Estimates for ideal, clean interfaces

Cd(0001) bonded to zircon-type YVO4(100) / ML-r²SCAN+rVV10 (remark: this method failed a lab check: a work of adhesion's change between two substrates) / interfacial cleavage energy: 0.44 J/m^2
P63mc MoN(11-20) on P-3m1 Ti2O(10-10) / ML-r²SCAN+rVV10 / work of separation (WoS): 5.34 J/m^2
HgPo(110)/HfSiO4(100) stack / ML-r²SCAN+rVV10 (remark: this method failed a lab check: work of separation) / work of separation (WoS): 0.6 J/m^2
Cd2GeAs4(001)/triclinic HfZrO4(001) [baddeleyite (001)] stack / ML-r²SCAN+rVV10 / work of separation (WoS): 0.7 J/m^2
I4/mmm Ba2PbO4(001) on I-42m Cu2CdGeTe4(001) / ML-r²SCAN+rVV10 / work of separation (WoS): 0.76 J/m^2
Au(001) on AlPO4(10−12) (berlinite structure) / ML-r²SCAN+rVV10 (remark: this method failed a lab check: a work of adhesion's change between two substrates) / interfacial cleavage energy: 0.39 J/m^2
YbHg(110)/hexagonal CdSe(11-20) stack / ML-r²SCAN+rVV10 (remark: this method failed a lab check: work of separation) / work of separation (WoS): 1.39 J/m^2
TiSi2(010) [Cmcm]/Pt(100) stack / ML-r²SCAN+rVV10 / work of separation (WoS): 5.13 J/m^2
Mo3Ge(100)/TaON(100) stack / ML-r²SCAN+rVV10 (remark: this method failed a lab check: work of separation) / work of separation (WoS): 2.44 J/m^2
ScPt3(111)/NiAl(110) stack / ML-r²SCAN+rVV10 / work of separation (WoS): 3.78 J/m^2
LaMg3(100)/Ag(100) stack / ML-r²SCAN+rVV10 / work of separation (WoS): 1.96 J/m^2
CuAu3(111)/ThSe(100) stack / ML-r²SCAN+rVV10 / work of separation (WoS): 2.08 J/m^2
Ni2In3(0001)/Y4C5(010) stack / ML-r²SCAN+rVV10 / work of separation (WoS): 2.26 J/m^2
PdF4(100)/BaNiO3(10-10) stack / ML-r²SCAN+rVV10 / work of separation (WoS): 1.64 J/m^2
Cr5B3(001)/NbP(001) stack / ML-r²SCAN+rVV10 / work of separation (WoS): 5.18 J/m^2
NiSb(10-10)/HoS(100) stack / ML-r²SCAN+rVV10 / work of separation (WoS): 1.23 J/m^2